These calculated values have been blurred a little, so none is exact.

As for the copper interstitial at the interface between In0.5Al0.5P and the In0.5Ga0.5P(001) substrate (1.55·10¹⁴ at./cm²), the energy to transfer the dopant from the In0.5Al0.5P interior to the interface with approximate DFT-HSE06 comes out at 0.03 eV.
If you need the energy to transfer the dopant from the GaN interior to the interface for In in place of Al or Ga at the interface of AlN on GaN(0001) (2.85×10¹⁴ per cm²), approximate DFT-HSE06 gives about -0.15 eV.
Based on approximate DFT-HSE06, the three-dimensional migration energy for diffusion of interstitial antimony in cubic YAG (Ia-3d, garnet, -1 charge state) (remark: In r2SCAN a form with the displaced host atom further from the guest, or the host further rearranged, lies up to 0.4 eV below the lowest compact form; The lowest form's or the saddle's largest moves, in the smaller cell and then in HSE06, add up to over 0.8 Å, so HSE06's value is less sure) is estimated at about 0.9 eV.
In the approximate DFT-r2SCAN description of Sc on Hf's site next to a vacancy of O in monoclinic HfO2 (P21/c), the lowest obtained energy ΔE_min at 3.92 Å defect spacing and charge +1, measured from the closest-pair configuration is about 0.5 eV.
In the approximate r2SCAN+rVV10 with HSE06 band edges description of the mullite-type Bi2Al4O9(001)/tetragonal PbTiO3(100) heterojunction, the valence band step from PbTiO3 to Bi2Al4O9 is -0.09 eV.
The donor ionization energy (+/0) that approximate DFT-HSE06 assigns to the Ba(Hf)-Zr(Hf) complex in monoclinic hafnium oxide (P21/c) (remark: the host may rearrange around Ba_Hf–Zr_Hf(+1); a lower state of Ba_Hf–Zr_Hf(+1) may be missing; the host may rearrange around Ba_Hf–Zr_Hf(0)) is 5.31 eV.
Question: For the Al(Si)-N(O) complex in zircon-type ZrSiO4, what is the metastable (+/0) CTL above the VBM in approximate DFT-r2SCAN? Answer: about 0.48 eV.
In the approximate r2SCAN+rVV10 with HSE06 band edges description of the AlB2-type ThNi2(10-10)/cubic Ca3SnO(110) interface (remark: this method failed a lab check: a barrier's change between two metals on one substrate), the n-type Schottky barrier is about 0.64 eV.
For a system consisting of the C(O)-C(O) complex in orthorhombic hafnium oxide (Pca21) (remark: a level of C_O–C_O may be missing), the approximate DFT-HSE06 E_bind (isolated defects minus complex) for (C(O)–C(O))^{2-} from C(O)^{-} + C(O)^{-} is about 3.09 eV.
Approximate r2SCAN (VASP, relaxed) electron barrier height shift for a-Ti0.50(Si,Ge)0.50/Si0.5Ge0.5 contact sample 16 with interstitial B in the film (site 3, neighbors: 3 Ti, 4 Ge, 1 Si): 0.2 eV.
The work of separation that approximate r2SCAN+rVV10 assigns to K2NiF4-type Ba2ZrS4(110) on a cubic La2Hf2O7(110) substrate is 0.77 J/m².
Question: For a LaInO3/Pb0.5Sr0.5HfO3 heterostructure, strained to Sr0.5Pb0.5HfO3 (001) (remark: this method failed a lab check: barrier for electrons), what is the conduction band step from LaInO3 to Sr0.5Pb0.5HfO3 in approximate dielectric-dependent hybrid + SOC? Answer: about -0.2 eV.
Turning to a Ge0.28125Si0.71875/Ge heterostructure, strained to Si0.25Ge0.75 (001), the approximate HSE06 + SOC conduction band step from Si0.71875Ge0.28125 to Ge amounts to about 0.7 eV.
Going by approximate DFT-r2SCAN, the upper bound for the barrier height of long-range 3-D migration for migration of the Cr(Ti)–V(Ti) pair in hexagonal titanium (P63/mmc, hcp) should be 0.62 eV.
Approximate DFT-HSE06 puts the E_bind (isolated defects minus complex) for Fermi energy at the valence band edge for the V(N)-V(Si) complex in sinoite (disilicon dinitride oxide) (remark: v_N–v_Si can rearrange into a lower defect; v_N(+3) can rearrange into a lower defect; v_N can rearrange into a lower defect; a lower state of v_Si(+1) may be missing; v_Si can rearrange into a lower defect) at about 1.26 eV.
